A fitted model's guesses for real and hypothetical materials (not calculations).

Ti3Zn2CdO9 (space group R-3m)
functional: ML-r2SCAN
high-frequency dielectric constant ε∞ (r2SCAN): 5.69

SrLa2ZnO5 (space group I4/mcm)
functional: ML-r2SCAN
high-frequency dielectric constant ε∞ (r2SCAN): 4.37

CuFeO₂ (space group C2/m)
functional: ML-HSE06
high-frequency relative permittivity: 6.01

Bi₂CrF₂₄Sb₂Zn (space group Cc)
functional: ML-r2SCAN+U+rVV10 and HSE06
high-frequency relative permittivity: 2.45

B₂Be₂GeO₇ (space group I4̄2m)
functional: ML-r2SCAN
high-frequency relative permittivity: 3.21

InLa₁₈O₃₆Sn₄V (space group P3)
functional: ML-HSE06
high-frequency relative permittivity: 4.17

AlCuNa₂P₂ (space group Ibam)
functional: ML-r2SCAN
high-frequency dielectric constant ε∞ (r2SCAN): 7.67

AsSc₃Te₆ (space group R3m)
functional: ML-r2SCAN
high-frequency relative permittivity: 16.7

YCu5O4 (space group P2/c)
functional: ML-HSE06
high-frequency relative permittivity: 5.37

Ga2Te3 (space group Cc)
functional: ML-r2SCAN
high-frequency relative permittivity: 9.7

Ge₂MgO₈Sr₃ (space group C2/c)
functional: ML-r2SCAN
high-frequency relative permittivity: 3.21

MoNd₃O₆ (space group Cmc2₁)
functional: ML-HSE06
high-frequency relative permittivity: 4.44

Ca₂O₆PtTi (space group Cmmm)
functional: ML-HSE06
high-frequency relative permittivity: 5.32

AgLiO₄S (space group P3m1)
functional: ML-HSE06
high-frequency relative permittivity: 2.57

ordered Ba₀.₅Ca₁.₅CuO₃ (space group Cm)
functional: ML-HSE06
high-frequency relative permittivity: 4.27

NiO₄SnZn (space group Imma)
functional: ML-r2SCAN+U and PBEsol+U
high-frequency relative permittivity: 4.46

AgGaSiS4 (space group I-4)
functional: ML-r2SCAN
high-frequency relative permittivity: 5.47

La₆MnS₁₄Sn₂ (space group P3)
functional: ML-r2SCAN and PBEsol+U
high-frequency relative permittivity: 7.26

FeOsS₈Si₂Zn₄ (space group P1)
functional: ML-r2SCAN and HSE06
high-frequency relative permittivity: 6.54

Ag₂BiGaS₄ (space group Pmn2₁)
functional: ML-HSE06
high-frequency relative permittivity: 6.82

GeInPSi (space group Pmc2₁)
functional: ML-r2SCAN and r2SCAN+rVV10
high-frequency relative permittivity: 11.8

BaSrPt2Se6 (space group Aem2)
functional: ML-r2SCAN
high-frequency dielectric constant ε∞ (r2SCAN): 10.0

ordered In₀.₂₅Al₀.₇₅Sb (space group P4̄3m)
functional: ML-r2SCAN and r2SCAN+rVV10
high-frequency relative permittivity: 11.0

S₁₆SrZn₁₅ (space group I4₁md)
functional: ML-r2SCAN
high-frequency relative permittivity: 5.33